Estimated by a model fitted to DFT

Task: estimate the surrogate DFT-HSE06 result for the Si–F complex (Si_Ti–Fᵢ) in rutile TiO₂.
Answer: association energy (isolated defects minus complex) for Fermi level at the host's own trapped hole's level 0.17 eV

Q: What does ML-DFT-HSE06 give for the N–Ni complex (Nᵢ–Niᵢ) in wurtzite GaN?
A: The association energy (isolated defects minus complex) for (Nᵢ-Niᵢ)²⁺ from Nᵢ¹⁺ + Niᵢ¹⁺ is -0.13 eV.

Q: What does ML-predicted DFT-HSE06 give for the N–Be complex (N_O–Beᵢ) in monoclinic HfO₂?
A: The association energy (isolated defects minus complex) for (N_O-Beᵢ)⁵⁺ from N_O³⁺ + Beᵢ²⁺ is -1.01 eV.

Task: estimate the ML-estimated DFT-HSE06 result for the Ge–Cu complex (Ge_Al–Cuᵢ) in alpha-Al₂O₃.
Answer: association energy (isolated defects minus complex) for (Ge_Al-Cuᵢ)³⁺ from Ge_Al¹⁺ + Cuᵢ²⁺ -0.88 eV

Q: What does ML-DFT-HSE06 give for the C–Sr complex (C_La–Sr_Al) in rhombohedral perovskite LaAlO₃?
A: The association energy (isolated defects minus complex) for Fermi energy at the conduction band edge is 0.29 eV.

Q: What does estimated DFT-HSE06 give for the Al–Au complex (Al_Si–Au_Si) in 4H-SiC?
A: The association energy (isolated defects minus complex) for (Al_Si-Au_Si)¹⁻ from Al_Si¹⁻ + Au_Si⁰ is 0.1 eV.

Q: What does ML-predicted DFT-HSE06 give for Nb on Al's site next to a vacancy of N in wurtzite AlN [P63mc]?
A: The association energy (isolated defects minus complex) for (Nb_Al-V_N)²⁻ from Nb_Al¹⁻ + V_N¹⁻ is 3.3 eV.

Q: What does surrogate DFT-HSE06 give for B on Sn's site next to a vacancy of Sn in rutile SnO2 [P42/mnm]?
A: The association energy (isolated defects minus complex) for (B_Sn-V_Sn)⁰ from B_Sn⁰ + V_Sn⁰ is 1.62 eV.

Task: estimate the ML-DFT-HSE06 result for the Ga–Si complex (Ga_In–Si_O) in bixbyite In₂O₃.
Answer: association energy (isolated defects minus complex) for neutral defects 0.93 eV

Q: What does ML-predicted DFT-HSE06 give for P on O's site next to a vacancy of Zn in InGaZnO4 [P2/m] (an ordered alloy)?
A: The association energy (isolated defects minus complex) for (P_O-V_Zn)³⁺ from P_O³⁺ + V_Zn⁰ is 5.59 eV.

Q: What does estimated DFT-HSE06 give for the Mg–Cr complex (Mg_Zn–Crᵢ) in zincite (ZnO)?
A: The association energy (isolated defects minus complex) for (Mg_Zn-Crᵢ)⁰ from Mg_Zn⁰ + Crᵢ⁰ is 0 eV.

Q: What does surrogate DFT-HSE06 give for the F–Zr complex (F_O–Zr_Ga) in β-Ga₂O₃?
A: The association energy (isolated defects minus complex) for Fermi energy at the conduction band edge is -0.62 eV.

Task: estimate the ML-estimated DFT-HSE06 result for the Al–Hf complex (Al_Si–Hfᵢ) in HfSiO₄ [I4₁/amd].
Answer: association energy (isolated defects minus complex) for (Al_Si-Hfᵢ)³⁻ from Al_Si¹⁻ + Hfᵢ²⁻ -0.59 eV

Task: estimate the ML-estimated DFT-HSE06 result for the O–O complex (Oᵢ–Oᵢ) in diamond cubic Si [Fd3̄m].
Answer: association energy (isolated defects minus complex) for (Oᵢ-Oᵢ)⁰ from Oᵢ⁰ + Oᵢ⁰ 0.64 eV

Q: What does estimated DFT-HSE06 give for the Be–La complex (Be_La–La_O) in hexagonal La₂O₃ [P3̄m1]?
A: The association energy (isolated defects minus complex) for (Be_La-La_O)¹⁻ from Be_La¹⁻ + La_O⁰ is 2.26 eV.

Q: What does estimated DFT-HSE06 give for the Cl–I complex (Cl_Se–I_Se) in 2H-WSe₂?
A: The association energy (isolated defects minus complex) for Fermi energy at the valence band edge is -0.26 eV.